Learned estimates of DFT results for real and hypothetical materials (not calculations):

Crystal; Space group; Case; Method; Remark; Result
zinc metatitanate; R3c; Cr dopant on a Zn site, growth conditions giving the lowest defect formation energy; ML-r²SCAN with HSE06 band edges; further charges may be stable; defect formation energy ΔHD,q (q = +2, EF = EV) -4.55 eV
RbCsHgH4 (rubidium cesium mercury hydride); Cmcm; -; ML-r²SCAN shifted to the HSE06 gap; -; Abbe coefficient 16.6